Surrogate-model predictions

Ga on As's site next to P on Ga's site in zinc-blende GaAs (F-43m) was studied in ML-predicted HSE06, where its binding energy of the complex formed via Ga_As(-2) + P_Ga(0) → Ga_As–P_Ga(-2) equals 1.28 eV.